Learned estimates of DFT results for materials that may not exist:

Formula & Functional & Remark & Φ$_{Bn}$ [eV] \\
\hline
Zr2Si on AlGaN2(000-1) & ML-r²SCAN with HSE06 band edges & this method failed a lab check & 1.62 \\
YAg/c-BN(110) & ML-r²SCAN with HSE06 band edges & this method failed a lab check & 2.76 \\
RhPb2 on diamond(001) & ML-r²SCAN with HSE06 band edges & this method failed a lab check & 4.39 \\
PdSn$_3$/GaP(100) & ML-r²SCAN with HSE06 band edges & this method failed a lab check & 1.28 \\
TiRu on GaN(000-1) & ML-r²SCAN with HSE06 band edges & this method failed a lab check & 1.06 \\
ScCu$_2$Ga/4H-SiC(0001) & ML-r²SCAN with HSE06 band edges & this method failed a lab check & 1.30 \\
Ta2AlC on AlAs(110) & ML-r²SCAN with HSE06 band edges & this method failed a lab check & 0.48 \\
Eu/N-terminated diamond(100) & ML-r²SCAN with HSE06 band edges & this method failed a lab check & 3.31 \\